crystal; symmetry; case; theory; remark; result
Zr; P63/mmc, hexagonal; isolated Al impurity; ML-r2SCAN; -; E_sol relative to the pure solute element -0.83 eV
2L-Ta2NiSe6; -; -; ML-r²SCAN+rVV10; this method failed a lab check; ideal work of separation 0.336 J/m²